Compound	Symmetry	Case	Functional	Remark	Result
orthorhombic FrO6PuSb	Imma	-	ML-r2SCAN+U	-	hole effective mass m_p* 6.8 m0
junction between In0.125Al0.5625Ga0.3125N and In0.1875Al0.375Ga0.4375N on a (0001) GaN substrate	-	-	ML-HSE06 + spin-orbit coupling	this method failed a lab check	CBM of In0.1875Al0.375Ga0.4375N relative to In0.125Al0.5625Ga0.3125N -0.36 eV
tetragonal TaP (101) contact to rhombohedral Sb2Te3 (0001)	-	-	ML-r2SCAN+rVV10 with HSE06 band edges	this method failed a lab check	electron barrier height -0.09 eV
hexagonal Mg3O6Sc2	P-6	-	ML-HSE06 with spin-orbit coupling where it matters, over all directions	-	electron effective mass 0.99 m0
CoGaSeO6	C2/c	-	ML-r2SCAN+U	-	hole effective mass m_p* 3.22 m0
monoclinic Bi2F14GePb	P2_1	-	ML-r²SCAN	-	hole effective mass m_p* 3.03 m0
triclinic GaMnO5Pb2	P-1	neutral missing O atom, at the O-rich extreme	ML-r2SCAN+U	-	E_form 3.32 eV
Zr2Fe10Ge4P	P4mm	-	ML-r2SCAN+rVV10	-	predicted E_gap 0.00 eV
TiTe2–1L-ZrS3 interface	-	-	ML-r2SCAN+rVV10 with HSE06 band edges	this method failed a lab check	electron barrier height 0.34 eV
ScTa3	R-3m	(01-12) surface	ML-r²SCAN	-	work function Φ 3.65 eV
tetragonal GeIn2S	I-42d	neutral missing S atom, at the S-rich extreme	ML-r2SCAN+rVV10	-	E_form 2.89 eV
monoclinic ClH18NO2Si16	P2_1	-	ML-r2SCAN+rVV10	-	predicted E_gap 2.77 eV
D019 Ti3Al (0001) contact to monoclinic YTaO4 (001)	-	-	ML-r2SCAN+rVV10 with HSE06 band edges	this method failed a lab check	electron barrier height 1.10 eV
tetragonal Ga5NiRh	P4/mmm	-	ML-r²SCAN	-	shear elastic modulus 42.5 GPa
YMo6Te8	R-3	-	ML-r²SCAN	-	bulk modulus B_0 62 GPa
In0.125Ga0.875P/ZnS0.375Se0.625 on In0.0815Ga0.9185As(001)	-	-	ML-HSE06 + spin-orbit coupling	this method failed a lab check	VBM of In0.125Ga0.875P relative to ZnS0.375Se0.625 0.65 eV
junction between In0.1875Al0.8125N and Al0.125Ga0.875N on a (10−10) Al0.1875Ga0.8125N substrate	-	-	ML-HSE06 + spin-orbit coupling	this method failed a lab check	VBM of In0.1875Al0.8125N relative to Al0.125Ga0.875N -0.27 eV
rhombohedral Y6WO12 (11-20)/hexagonal MoS2 (0001)	-	-	ML-r2SCAN+rVV10	this method failed a lab check	interfacial work of separation 0.44 J m-2
tetragonal DyGa4V2	I4/mmm	(101) surface plane	ML-r²SCAN	-	specific surface energy 1.44 J m-2
non-crystalline hafnium aluminum zirconium oxynitride (Al/(Hf+Al+Zr) = 0.35, Zr/(Hf+Al+Zr) = 0.22, N/(N+O) = 0.08)	-	-	ML-r2SCAN with HSE06's shift	a learned potential made the glass; this method failed a lab check	predicted optical gap E_opt from Tauc extrapolation 4.50 eV
tetragonal AlBiS4Zn	I-4	(100) surface plane	ML-r2SCAN+rVV10	-	specific surface energy 0.46 J m-2
triclinic Cu4O4V	P-1	-	ML-r2SCAN+U	without LO-TO splitting	highest-frequency Γ mode without LO–TO splitting 791 cm^-1
orthorhombic antiperovskite OSiSr3	-	substitutional In impurity at the Si site, at the defect's most favorable μ limit	ML-r2SCAN+rVV10 with HSE06 band edges	further charges may be stable	E_form (E_F at midgap) 0.48 eV
junction between In0.375Ga0.625As0.875Sb0.125 and Al0.25Ga0.75As0.875P0.125 on a (001) InP substrate	-	-	ML-HSE06 + spin-orbit coupling	this method failed a lab check	VBM of In0.375Ga0.625As0.875Sb0.125 relative to Al0.25Ga0.75As0.875P0.125 0.14 eV